{"formula": "La2O2S(0001) (P-3m1)/As2Te3(100) (C2/m) heterostructure", "xc": "ML-r2SCAN+rVV10 with HSE06 band edges", "valence-band offset (La2O2S minus As2Te3) [eV]": -0.83}
{"formula": "P2 Y1", "sg": "P21/c", "case": "missing phosphorus atom (v_P), defect formation energy minimized over growth conditions", "xc": "ML-r2SCAN+rVV10 with HSE06 band edges", "remark": "further charges may be stable", "formation energy with the Fermi level at midgap [eV]": 1.36}
{"formula": "La2 Pb1 Si1 Tl4", "sg": "C2221", "xc": "ML-DFT (r2SCAN)", "shear modulus [GPa]": 22.2}
{"formula": "InSe(0001) (P63/mmc) deposited on ZnS(110) (F-43m)", "xc": "ML-r2SCAN+rVV10", "remark": "this method failed a lab check", "work of separation per unit area [J/m^2]": 0.22}